formula, symmetry, method, E(VB) − E(VB−1) [eV]
LaNa2Te4Y, P2/m, ML-r2SCAN+rVV10, 0.001
Ga12H10C3N15, P21, ML-r2SCAN+rVV10, 0.028
HfLiS4Sb, P-1, ML-r2SCAN, 0.358
Rb2CaNb2O7, I4/mmm, ML-r2SCAN, 0.001
CdCl2Ga12H12N2O2, P-1, ML-r2SCAN+rVV10, 0.091
SrMg2Po2Ge2O11, P-1, ML-r2SCAN+rVV10, 0.038
Ca2Mg4Sc2Ga4O15, Cc, ML-r2SCAN, 0.001
C15H11KLiN3O4, P-1, ML-r2SCAN+rVV10, 0.020